crystal & symmetry & system & functional & remark & acceptor ionization energy (-1/0) [eV] \\
\hline
AgMg2AlSe4 & I-42m & Ga on Mg's site & ML-HSE06 & further charges may be stable & 2.67 \\
orthorhombic AlLi3S3 & Pnma, No. 62 & beryllium atom occupying an aluminum lattice site & ML-r²SCAN with HSE06 band edges & further charges may be stable & 1.36 \\